Predictions of a model fitted to DFT for materials that may not exist (not simulated directly):

We ran ML-r²SCAN + spin-orbit coupling on C30H24O4P2 (space group P-1, #2) and found that its band gap Eg including spin-orbit coupling (r2SCAN) is 3.72 eV.
When Ba2ZnBr2F2 (space group P2_12_12_1, #19) is calculated with ML-r²SCAN + spin-orbit coupling, the band gap Eg including spin-orbit coupling (r2SCAN) is 2.54 eV.
When AuMg2Cs3O6 (space group C2/m, #12) is calculated with ML-r²SCAN + spin-orbit coupling, the band gap Eg including spin-orbit coupling (r2SCAN) is 2.16 eV.
When Au2CaSr2Ba2O8 (space group Pca2_1, #29) is calculated with ML-r²SCAN + spin-orbit coupling, the band gap Eg including spin-orbit coupling (r2SCAN) is 1.77 eV.
We ran ML-r²SCAN + spin-orbit coupling on CsNa2VS4 (space group I-42m) and found that its band gap Eg including spin-orbit coupling (r2SCAN) is 1.71 eV.
When C10H6Cl2N2O2 (space group P21/c) is calculated with ML-r²SCAN + spin-orbit coupling, the band gap Eg including spin-orbit coupling (r2SCAN) is 2.74 eV.
When ZrBa3Se5 (space group I4/mcm, #140) is calculated with ML-r²SCAN + spin-orbit coupling, the band gap Eg including spin-orbit coupling (r2SCAN) is 1.52 eV.
When Al3SrAs3O9 (space group P-1, #2) is calculated with ML-r²SCAN + spin-orbit coupling, the band gap Eg including spin-orbit coupling (r2SCAN) is 4.09 eV.